Estimates, from a fitted model

# ML-estimated band gap [electron-volts]; ML-estimated enthalpy of formation [eV/atom]; ML-estimated thermal conductivity [W/(m K)]; ML-estimated bulk modulus [GPa]
Cs$_{3}$Sb$_{2}$Pd$_{3}$I$_{21}$, 1.13, -0.54, 0.39, 10.8
Na2Be4Al4O11, 7.23, -3.10, 5.0, 106
TbH$_{2}$SO$_{5}$Cl, 6.48, -2.04, 1.6, 48.3
CsMn$_{2}$InS$_{6}$, 1.81, -0.89, 1.3, 25.4
Sr$_{3}$Ga$_{2}$Sb$_{4}$, 0.56, -0.79, 1.3, 39.4
Cl$_{0.95}$Br$_{0.05}$S$_{1.95}$, 2.56, -0.17, 1.6, 9.1
Ge$_{0.5}$Sn$_{0.5}$O$_{2}$, 3.98, -1.96, 37, 223
Zn(BS$_{2}$)$_{2}$, 3.56, -0.72, 7.3, 90
CsHg$_{0.1}$Pb$_{1.9}$Cl$_{5}$ [I4/mcm], 4.25, -1.50, 0.35, 15.6
Li$_{2}$Mg$_{2}$SiO$_{5}$ [Imm2], 7.28, -2.97, 5.7, 95
In$_{0.11}$Ga$_{0.89}$N, 2.89, -0.63, 31, 185
TaRb3S4, 3.35, -1.44, 0.9, 17.3
GdAlS3, 3.01, -1.85, 1.3, 78
Bi$_{4}$Cl$_{3}$Sb$_{0.01}$I$_{0.99}$O$_{4}$ [P4/nmm], 2.25, -1.26, 0.9, 48.0
P$_{3.68}$V$_{0.32}$Ag$_{2}$O$_{11}$, 2.80, -2.03, 1.7, 50
Cs$_{2}$HgGe$_{3}$S$_{8}$ [P2$_{1}$/c], 2.86, -0.75, 0.62, 19.7